Predictions of a model fitted to DFT for materials that may not exist (not calculations):

ML-r2SCAN with HSE06's shift run on amorphous Al37Ni32Y31 oxide (remark: a learned potential made the glass; this method failed a lab check) finished: predicted Tauc band gap = 4.5 eV
ML-r2SCAN meta-GGA run on Zn2MoSiN4 in Pca21, V_{Zn}^{×} defect, μ_Zn at the Zn-rich limit finished: defect formation energy = 1.0 eV
ML-r2SCAN+rVV10 run on SnTaSe4 in C2/m finished: predicted E_gap = 0.0 eV
ML-HSE06 hybrid DFT run on S in P3121, P on S's site (remark: further charges may be stable) finished: acceptor level (-1/0) above E_v = 1.4 eV
an ML model of a dielectric-dependent hybrid with spin–orbit coupling run on β-In0.5Ga1.5O3/β-Al0.5Ga1.5O3 heterojunction, pseudomorphic on β-Ga2O3(001) (remark: this method failed a lab check) finished: conduction band offset E_c(β-Al0.5Ga1.5O3) − E_c(β-In0.5Ga1.5O3) = 0.7 eV
ML-r2SCAN+rVV10 run on gallium-selenium glass (4 at.% Ga and 96 at.% Se) (remark: a learned potential made the glass) finished: Young's modulus of elasticity = 12 GPa
ML-HSE06 hybrid DFT run on Sr2CaMgTe2Se2 in C2/m finished: electronic contribution to the dielectric constant = 5.4
ML-r2SCAN+rVV10 run on K3ZrP3Se9S3 in Immm finished: electron effective mass m* = 1.2 m_e